C12H20Zr2O2 in P-3 by ML-r²SCAN + SOC -> conduction spin splitting coefficient α 0.0000 eV Å